According to ML-r2SCAN+rVV10 on a learned potential's paths, In migration by the vacancy mechanism in In2CdGeTe4 in I-42m (charge: 1, path: the easiest) has a migration energy of 0.84 eV.

According to ML-HSE06 on a learned potential's paths, oxygen vacancy diffusion in GaNbO4 (gallium niobium oxide) in C2/m (ion charge: -2, path: the easiest) has a migration energy of 0.75 eV.

According to ML-HSE06 on a learned potential's paths, tellurium vacancy diffusion in BaCdTe2 (barium cadmium telluride) in P-4m2 (ion charge: -2, path: the easiest) has a migration energy of 0.79 eV.

According to ML-HSE06 on a learned potential's paths, oxygen vacancy diffusion in AcLuO3 (actinium lutetium oxide) in Pnma (ion charge: -2, path: the easiest) has a migration energy of 0.46 eV.